Properties predicted by machine learning (not simulated directly).

Task: estimate the ML-r²SCAN result for monoclinic La2 Pd1 Sn2 (C2/m, #12).
Answer: free-carrier plasma frequency 1.92 eV

Q: What does ML-HSE give for orthorhombic Cu2 Se4 Si1 Sr1 (P2_12_12, #18)?
A: The estimated energy band gap is 2.03 eV.